Approximate values from a learned model for real and hypothetical materials

Formula, Symmetry, Functional, αV/3 at 300 K [ppm/°C]
LiBaInTe2, "R3m, rhombohedral", ML-r2SCAN meta-GGA, 19.3